# Surrogate-model predictions for known or invented materials (not simulated directly)

ML-r2SCAN on a learned potential's paths run on Sr2Ge3Si [Fmmm, #69], Sr vacancy migration, path: the easiest finished: migration barrier E_m = 1.3 eV
ML-HSE06 on a learned potential's paths run on BaRu4O9 [Pmmn, #59], Ba interstitial migration, ion charge: 2, path: the easiest finished: migration barrier E_m = 2.3 eV
ML-r2SCAN on a learned potential's paths run on Ni2N [P-31m, #162], N vacancy migration, path: the easiest finished: migration barrier E_m = 1.3 eV
ML-r2SCAN on a learned potential's paths run on W4Zn5 [I4/mmm, #139], Zn interstitial migration, path: the easiest finished: migration barrier E_m = 0.2 eV
ML-HSE06 on a learned potential's paths run on BeGeAs2 [I-43m, #217], Ge interstitial migration, ion charge: 3, path: the easiest finished: migration barrier E_m = 0.6 eV
ML-HSE06 on a learned potential's paths run on SrSnZr3O9 [P-6c2, #188], Sr vacancy migration, ion charge: 2, path: the easiest finished: migration barrier E_m = 1.9 eV
ML-HSE06 on a learned potential's paths run on Ba3Co(CN)3 [P63/m], Ba migration by the vacancy mechanism, charge: 2, path: the easiest finished: migration barrier E_m = 1.2 eV
ML-r2SCAN on a learned potential's paths run on Ba2AlIr4Ge4 [Cmcm, #63], Ge interstitial migration, path: the easiest finished: migration barrier E_m = 0.5 eV
ML-r2SCAN on a learned potential's paths run on Th3Ti2Zn2N8 [I-4], Ti migration by the interstitial mechanism, charge: 3, path: the easiest finished: migration barrier E_m = 1.4 eV
ML-r2SCAN+rVV10 on a learned potential's paths run on HoOBr [P4/nmm, #129], Br vacancy migration, path: the easiest finished: migration barrier E_m = 0.8 eV
ML-HSE06 on a learned potential's paths run on K2BaUSe4 [P2/m, #10], U interstitial migration, ion charge: 1, path: the easiest finished: migration barrier E_m = 1.1 eV
ML-r2SCAN on a learned potential's paths run on Zn2GeO4 [P4122, #91], O interstitial migration, path: the easiest finished: migration barrier E_m = 0.4 eV
ML-r2SCAN on a learned potential's paths run on InCu [Pnma, #62], Cu interstitial migration, path: the easiest finished: migration barrier E_m = 0.2 eV
ML-r2SCAN on a learned potential's paths run on Mn2NiPd6 [Fmmm, #69], Mn vacancy migration, path: the easiest finished: migration barrier E_m = 1.2 eV
ML-r2SCAN on a learned potential's paths run on Co5P3 [C2/c, #15], Co vacancy migration, path: the easiest finished: migration barrier E_m = 2.1 eV
ML-r2SCAN+rVV10 on a learned potential's paths run on Mo2Te3Se [P3m1], Mo migration by the vacancy mechanism, charge: 2, path: the easiest finished: migration barrier E_m = 2.0 eV